Surrogate-model predictions for real and hypothetical materials (not first-principles results):

We ran ML-r2SCAN meta-GGA on a-SiO2/(Lu,Y)Ox/a-HfO2 (Lu:Y = 75:25 in the interlayer) (remark: a learned potential made the glass; this method failed a lab check; the HfO2 is largely crystalline) and found that its Vth shift is -0.270 V.
When orthorhombic Ba2Zn2In(310) [Immm, orthorhombic] is calculated with ML-DFT (PBEsol), the workfunction is 2.73 eV.
We ran ML-r2SCAN meta-GGA on tetragonal Ba2Dy3Ga11Pt4 [I4/mcm, tetragonal] (remark: 4f levels left out) and found that its predicted band gap is 0.00 eV.
We ran ML-HSE06 hybrid DFT on orthorhombic perovskite yttrium indate(001) (from the bulk band edges) and found that its VBM depth below vacuum is 6.40 eV.
When orthorhombic Sr3ScAs3 [Cmce, orthorhombic] is calculated with ML-r2SCAN+rVV10, the effective mass of a hole (m*h) is 1.38 m_e.
When tetragonal Sr3Ga2Ag(001) [P-421m, tetragonal] is calculated with ML-r2SCAN+rVV10, the surface energy is 0.54 J/m².
When trigonal Tl2AsScS4 [P-3, trigonal] is calculated with ML-r2SCAN+rVV10, the effective mass of a hole (m*h) is 0.89 m_e.
We ran ML-r2SCANh on BaTi4(PO4)6 [R-3] and found that its total (electronic + ionic) dielectric constant is 14.0.
We ran ML-HSE06 hybrid DFT on triclinic distrontium diphosphate(001) [P-1, triclinic] (from the bulk band edges) and found that its VBM depth below vacuum is 7.77 eV.
We ran ML-r2SCAN+rVV10 on monolayer MoS2 on Re(0001) and found that its rigid work of separation is 1.61 J/m².
We ran ML-HSE06 hybrid DFT on Na2CoGeO4 [Pmn21] and found that its predicted band gap is 3.41 eV.
We ran ML-r2SCAN+rVV10 on hexagonal CsLiLu2Hf3Te7(0001) [P63/m, hexagonal] and found that its workfunction is 1.47 eV.
We ran ML-r2SCAN+rVV10 on BaSb2O6(11-20) [P-31m] covered by Nb(111) [Im-3m] (remark: this method failed a lab check) and found that its ideal work of separation is 4.29 J/m².
We ran ML-r2SCAN+rVV10 with HSE06 band edges on the RbLaSe2(11-20) [R-3m]/Al2O3(100) [C2/m] interface and found that its valence-band edge of RbLaSe2 above that of Al2O3 is 2.65 eV.
When monoclinic ZnP2N4 [Cm, monoclinic] is calculated with ML-r2SCAN+rVV10, the shear modulus G is 107 GPa.
When NbGe2(0001) [P6222] covered by Ni(100) [Fm-3m] is calculated with ML-r2SCAN+rVV10 (remark: this method failed a lab check), the ideal work of separation is 4.53 J/m².
When cubic LiZr7(111) [Fm-3m, cubic] is calculated with ML-RPBE, the H adsorption energy (RPBE) is -0.99 eV.
When Fe(110) in contact with Mg2SiO4(100) (olivine type) is calculated with ML-r2SCAN+rVV10 with HSE06 band edges, the φBn is 3.05 eV.
When the ZnSnP2(110) [I-42d]/LaFeO3(100) [Pnma] interface is calculated with ML-r2SCAN+rVV10 with HSE06 band edges, the valence-band edge of ZnSnP2 above that of LaFeO3 is 2.21 eV.
When monolayer ZrNCl on Td-WTe2 is calculated with ML-r2SCAN+rVV10, the rigid work of separation is 0.22 J/m².
When orthorhombic caesium aluminate [Cmce, orthorhombic] is calculated with ML-r2SCAN+U, the shear modulus G is 22.5 GPa.
We ran ML-r2SCAN with HSE06 band edges on carbon substituting for phosphorus (C_P) in monoclinic Mg2Sn2As3P [C2, monoclinic] (remark: further charges may be stable) and found that its acceptor level (-1/0) above Ev is 0.10 eV.
When the Ag(100)–α-In2Se3 monolayer (octahedral In down) interface is calculated with ML-r2SCAN+rVV10, the rigid work of separation is 0.91 J/m².
When CsTlHgF6 [P312] is calculated with ML-r2SCAN meta-GGA, the enthalpy of formation is -2.11 eV per atom.